compound & space group & system & method & work function [eV] \\
\hline
La2RhGa3 & C2221 & (100) surface & ML-r2SCAN+rVV10 & 3.3 \\
Al1 C1 Nb2(10-11) & P6₃/mmc, No. 194 & - & ML-r²SCAN & 4.1 \\
Fe5 Ni7(10-1) & C2/m, No. 12 & - & ML-r2SCAN+rVV10 & 4.6 \\
PbYb2Se4 & Pnma & (100) surface & ML-r2SCAN+rVV10 & 5.2 \\